Machine-learning estimates for possibly hypothetical materials (not simulated directly):

* amorphous Si52Al37La11 oxide: ML-DFT (r2SCAN) (remark: a learned potential made the glass) estimated band gap including tail states 4.29 eV
* amorphous Ti49Sb38Y13 oxynitride with 12% N: ML-hybrid DFT (HSE06) (remark: a learned potential made the glass) estimated band gap including tail states 3.24 eV
* amorphous Si₀.₉₂Mg₀.₀₈O₁.₄N₀.₃₅: ML-DFT (r2SCAN) (remark: a learned potential made the glass) estimated band gap including tail states 3.89 eV
* amorphous Ga₈₂Sb₁₀Si₈: ML-hybrid DFT (HSE06) (remark: a learned potential made the glass) estimated bandgap energy with band tails omitted 1.78 eV
* amorphous SiO₂–Ta₂O₅–Al₂O₃ (65.8 mol% SiO₂, 25.5 mol% Ta₂O₅, 8.7 mol% Al₂O₃): ML-DFT (r2SCAN) (remark: a learned potential made the glass) estimated band gap including tail states 3.82 eV
* amorphous TiO₂–SiO₂–MgO (53 mol% TiO₂, 28 mol% SiO₂, 19 mol% MgO): ML-hybrid DFT (HSE06) (remark: a learned potential made the glass) estimated band gap including tail states 4.21 eV
* amorphous Ge₄₄Sb₂₁S₁₈Te₁₇: ML-hybrid DFT (HSE06) (remark: a learned potential made the glass) estimated bandgap energy with band tails omitted 1.37 eV
* amorphous Ga20Te69S11: ML-hybrid DFT (HSE06) (remark: a learned potential made the glass) estimated bandgap energy with band tails omitted 1.32 eV
* amorphous Se₄₇Ge₄₁Te₆Ga₃Si₃: ML-r2SCAN+D3 (remark: a learned potential made the glass) estimated bandgap energy with band tails omitted 1.49 eV
* amorphous Si₀.₉₁Al₀.₀₈Sc₀.₀₁O₁.₁₂N₀.₅₅: ML-DFT (r2SCAN) (remark: a learned potential made the glass) estimated band gap including tail states 3.57 eV
* amorphous Al₂O₃–SiO₂–Y₂O₃ (59.3 mol% Al₂O₃, 37.4 mol% SiO₂, 3.3 mol% Y₂O₃): ML-DFT (r2SCAN) (remark: a learned potential made the glass) estimated band gap including tail states 4.34 eV
* amorphous Te₆₄Ge₂₇Se₉: ML-r2SCAN+D3 (remark: a learned potential made the glass) estimated bandgap energy with band tails omitted 0.98 eV
* amorphous Si73Y27 oxynitride with 35% N: ML-DFT (r2SCAN) (remark: a learned potential made the glass) estimated band gap including tail states 3.59 eV
* amorphous Si₀.₅₁Y₀.₄₉O₀.₉₅N₀.₅₄: ML-DFT (r2SCAN) (remark: a learned potential made the glass) estimated band gap including tail states 3.45 eV
* amorphous Se₇₈As₁₀Sb₈Si₄: ML-hybrid DFT (HSE06) (remark: a learned potential made the glass) estimated bandgap energy with band tails omitted 1.98 eV
* amorphous Se₇₇As₁₇Ga₆: ML-r2SCAN+D3 (remark: a learned potential made the glass) estimated bandgap energy with band tails omitted 1.48 eV
* amorphous As49Ge11Se40: ML-hybrid DFT (HSE06) (remark: a learned potential made the glass) estimated bandgap energy with band tails omitted 1.97 eV
* amorphous Ge12Te78Se10: ML-r2SCAN+D3 (remark: a learned potential made the glass) estimated bandgap energy with band tails omitted 0.96 eV
* amorphous Ta₂O₅–Al₂O₃–TiO₂–SiO₂ (21 mol% Ta₂O₅, 18.9 mol% Al₂O₃, 35 mol% TiO₂, 25.2 mol% SiO₂): ML-hybrid DFT (HSE06) (remark: a learned potential made the glass) estimated band gap including tail states 4.42 eV
* amorphous Te₉₁Sb₉: ML-r2SCAN+D3 (remark: a learned potential made the glass) estimated bandgap energy with band tails omitted 0.85 eV
* amorphous Si₀.₆₈Y₀.₁₅Al₀.₁₁Ti₀.₀₆O₁.₄₃N₀.₂₉: ML-DFT (r2SCAN) (remark: a learned potential made the glass) estimated band gap including tail states 2.78 eV
* amorphous Si₀.₆₈Al₀.₂₂Y₀.₁O₀.₉₂N₀.₆₁: ML-hybrid DFT (HSE06) (remark: a learned potential made the glass) estimated band gap including tail states 4.46 eV
* amorphous Al₀.₅₈Si₀.₄₂O₀.₈₇N₀.₅₆: ML-DFT (r2SCAN) (remark: a learned potential made the glass) estimated band gap including tail states 3.32 eV
* amorphous Si42Al38Ti20 oxide: ML-hybrid DFT (HSE06) (remark: a learned potential made the glass) estimated band gap including tail states 4.42 eV